Values estimated by a neural network (not simulated directly):

Ti2AcSb (P4mm) was studied in ML-r2SCAN, where its highest plasma frequency equals 2.29 eV.

Within ML-r2SCAN+rVV10, TbSb3TeSe (R-3) is found to have a highest plasma frequency of 1.07 eV.

tetragonal PdCuAg6 (P4/mmm) was studied in ML-r2SCAN, where its highest plasma frequency equals 7.61 eV.

Within ML-r2SCAN, tetragonal CaGdPt2 (P4/mmm) is found to have a highest plasma frequency of 5.63 eV.

Within ML-r2SCAN, monoclinic La8CoTa2 (C2/m) is found to have a highest plasma frequency of 2.56 eV.

Mg5Zn3 (I4/mcm) was studied in ML-r2SCAN, where its highest plasma frequency equals 5.86 eV.

monoclinic Mn2Al2Sn (C2/m) was studied in ML-r2SCAN, where its highest plasma frequency equals 3.30 eV.

La8CoCu2 (C2/m) was studied in ML-r2SCAN, where its highest plasma frequency equals 2.49 eV.

Within ML-r2SCAN, hexagonal CaRu2Ta3 (P6/mmm) is found to have a highest plasma frequency of 4.21 eV.

tetragonal Si9Au2Zn (P4/mmm) was studied in ML-r2SCAN, where its highest plasma frequency equals 4.02 eV.

VCoFe2 (Amm2) was studied in ML-r2SCAN, where its highest plasma frequency equals 4.46 eV.

Within ML-r2SCAN, monoclinic MgAg8In2 (C2/m) is found to have a highest plasma frequency of 7.35 eV.

Within ML-r2SCAN, monoclinic Ho6Mg2Fe (C2/m) is found to have a highest plasma frequency of 2.24 eV.

tetragonal BaIr2Sn2 (I4/mmm) was studied in ML-r2SCAN, where its highest plasma frequency equals 4.46 eV.

tetragonal Pd9Cu2Bi (P4/mmm) was studied in ML-r2SCAN, where its highest plasma frequency equals 3.51 eV.

rhombohedral Sr2CaScNi3 (R3m) was studied in ML-r2SCAN+rVV10, where its highest plasma frequency equals 2.89 eV.